Machine-learning estimates, not calculations

Crystal, Space group, System, Theory, Remark, Result
zinc-blende CdTe, -, interstitial C [+4], ML-predicted r2SCAN, -, diffusion barrier 1.19 eV
GeO2, P3121, "migration of interstitial molybdenum, α-quartz, charge +1", surrogate HSE06, -, kinetic barrier to long-range diffusion 0.87 eV
monoclinic ZrO2, -, complex of one K atom in an interstitial position and Si on the Zr sublattice at nearest-neighbour separation, estimated HSE06, -, pair binding energy (Si_Zr(0) + K_i(+1) → Si_Zr–K_i(+1)) 0.78 eV
SiC, P63mc, "interstitial Ti [+1], 4H", estimated r2SCAN, -, migration barrier 2.81 eV
wurtzite GaN, P63mc, C on N's site next to La on Ga's site, estimated HSE06, shallow levels aren't counted, location of ε(+3/+1) above the valence band edge 0.34 eV
diamond (C), -, I occupying one C site and B at a site normally held by C on neighbouring sites, estimated HSE06, -, binding energy of the neutral pair 5.77 eV
wurtzite AlN, -, Ge_Al-Te_N pair, estimated HSE06, -, neutral complex dissociation energy 2.6 eV
silicon, -, nearest-neighbour configuration of F occupying one Si site and an extra C atom between lattice sites, surrogate HSE06, -, E_B (neutral) 3.22 eV
zinc-blende GaP, -, Sc substituting for Ga beside S in place of one P atom, ML-HSE06, -, pair binding energy at total charge +1 0.24 eV
"In0.5Ga0.5As, with In and Ga in alternate (001) planes (the real alloy is mostly random)", -, nearest-neighbour pair of an interstitial Cr atom and B substituting for Ga, ML-HSE06, -, binding energy of the pair in charge state +1 0.16 eV
2H-WS2, P63/mmc, La atom occupying a W site paired with interstitial C, ML-predicted HSE06, -, energy released by the reaction La_W(-1) + C_i(+2) → La_W–C_i(+1) 1.76 eV
wurtzite ZnO, P63mc, 1NN complex of a single Sn atom replacing Zn with C on the Zn sublattice, estimated HSE06, shallow levels aren't counted, thermodynamic charge transition level (+4/+2) from the valence band 1.23 eV
GaSb, -, "Ge on Ga moving with a neighbouring V_Ga [-1], zinc-blende", ML-predicted HSE06, -, migration energy 1.75 eV
m-HfO2, -, vanadium interstitial neighboring silicon replacing oxygen, estimated HSE06 hybrid DFT, shallow levels aren't counted, transition level above valence band (-2/-3) 5.32 eV
"Hf0.5Zr0.5O2 in hafnia's polar orthorhombic form, with Hf and Zr in alternate (001) planes", -, nearest-neighbor pair of a S_O substitution and substitutional Ga on the Hf sublattice, surrogate HSE06, -, equilibrium binding energy at the conduction band's bottom 0.86 eV
Cu, Fm-3m, "zinc migration by the vacancy mechanism, fcc, on Cu's site, paired with a vacancy of Cu", ML-predicted r2SCAN, -, migration barrier 0.83 eV
ZrSiO4, I41/amd, "S migration by the interstitial mechanism, zircon-type, charge +2", ML-r2SCAN, -, long-range migration barrier 0.9 eV
romarchite (SnO), -, Sc substituting for Sn paired with a Li interstitial, estimated HSE06, -, binding energy (positive if they attract) (Sc_Sn(-1) + Li_i(+1) → Sc_Sn–Li_i(0)) 0.41 eV
theta-Al2O3, C2/m, nearest-neighbor pair of Ga in place of one Al atom and a C_O substitution, surrogate HSE06, -, energy gain upon C_O(+5) + Ga_Al(0) → C_O–Ga_Al(+5) 0.14 eV
ZB GaAs, -, complex of F substituting for As and a single F interstitial at nearest-neighbour separation, ML-predicted HSE06, shallow levels aren't counted, ε(+1/-1) − E_V 1.19 eV
zinc-blende AlAs, -, C substituting for Al directly beside Mo occupying one Al site, ML-predicted HSE06, -, pair binding energy at total charge 0 0.69 eV
bixbyite In2O3, Ia-3, complex of Zr replacing an In atom and a Cu_i interstitial, surrogate HSE06, -, binding energy at E_F = the conduction band's bottom -0.23 eV
CaF2, Fm-3m, "migration of interstitial Pt, fluorite-type, charge 0", ML-predicted HSE06, -, long-range migration barrier 1.01 eV
MoS2, P63/mmc, "H migration by the interstitial mechanism, bulk 2H, charge -1", estimated r2SCAN, -, migration enthalpy 0.72 eV
zinc-blende InP, F-43m, substitutional S on the P site directly beside Ga on the P sublattice, surrogate HSE06, shallow levels aren't counted, ε(0/-1) referenced to the valence band edge 0.88 eV
antiferrodistortive SrTiO3, -, Cu_Sr-V_Sr pair, ML-predicted HSE06, shallow levels aren't counted, transition level for -2/-3 relative to the VBM 1.26 eV
InGaZnO4, P2/m, "interstitial O next to interstitial vanadium (V, which isn't a vacancy), an ordered alloy", ML-predicted HSE, shallow levels aren't counted, (3+/+) level relative to the valence band maximum 1.37 eV
Y2O3, Ia-3, "Hf(i) carrying total charge +2, bixbyite", ML-estimated HSE06, -, rate-limiting migration barrier 2.2 eV
bulk hexagonal BN, -, Hf on the B sublattice directly beside the C_i defect, estimated HSE06, -, binding energy (positive if they attract) (Hf_B(0) + C_i(-1) → Hf_B–C_i(-1)) 3.93 eV
YOF, R-3m, "migration of interstitial S, rhombohedral, charge 0", surrogate r2SCAN, -, migration barrier 1.05 eV
La2O3, -, "Cl_O-V_O pair in the +3 charge state, hexagonal", ML-predicted r2SCAN, -, migration barrier 1.43 eV
low quartz (SiO2), -, F_O-Cu_i complex, ML-predicted HSE06, -, defect-pair binding energy for F_O(+1) + Cu_i(+1) → F_O–Cu_i(+2) -1.06 eV